Estimates, from a fitted model

Table. ML-estimated high-frequency dielectric constant.
Hf₀.₉₈Zr₀.₀₂N₁.₃₃: 9.5
Sr2Nd12Cu2O22: 4.58
copper diiodide: 6.9
Li0.6Sn0.4Te: 8.6
Pb₁.₈₃Mg₀.₇Nb₁.₃O₆.₃₉: 5.5
Rh₄HgNi₂Se₉: 17.6
B₃S₈: 4.61
Mg₂Ge₀.₈₅Si₀.₁₅: 14.0
MnNiP₂S₆ [C2/m]: 6.7
Ti₃La₂Cs₂O₁₀: 4.55
GeHO₅Ta: 3.62
FeCr₂RbO₈: 4.19
BaFe2S4: 6.8
PbZr0.53Ti0.47O3 [P4mm]: 5.8
LaEuO₃: 4.30
MoSe1.34Te0.66: 14.4
Al₀.₉In₀.₁N: 4.34
Tb3Fe3Rh4O15: 5.9
Sn₃HfS₈: 7.1
Cs2RuI5: 4.63
MgCa₂As₂: 7.2
AlMg₂LaO₅: 3.53
CeO₇P₂: 2.71
Zn₃Ti₄BaO₁₂: 5.2